Values estimated by a neural network for possibly hypothetical materials.

When the (01-12) surface of Ag3MnY3S8 (space group R-3m) (from the bulk band edges) is calculated with ML-r2SCAN meta-GGA, the electron affinity is 5.12 eV. We ran ML-HSE06 hybrid DFT on the NaLiBi2Se2S2 (301) surface (space group P2_1) (from the bulk band edges) and found that its electron affinity is 3.74 eV. When the K12Ti12TeS29 (001) surface (space group C2) (from the bulk band edges) is calculated with ML-r2SCAN meta-GGA, the electron affinity is 3.18 eV. When the (30-1) surface of CsCeAgSe3 (space group P21/m) (from the bulk band edges) is calculated with ML-r²SCAN+rVV10, the electron affinity is 4.16 eV.